{"formula": "Si41C39", "sg": "P-4", "case": "temperature: 300 K", "xc": "ML-DFT (r2SCAN)", "isotopically pure lattice thermal conductivity [W/(m K)]": 267}
{"formula": "CaHf2SnS6(20-1)", "sg": "C2/m", "xc": "ML-r2SCAN+rVV10", "surface energy [J/m²]": 0.37}